Compound	Theory	Interfacial energy γ [J/m2]
TaGe$_2$ on CdTe(110)	ML-r²SCAN	1.3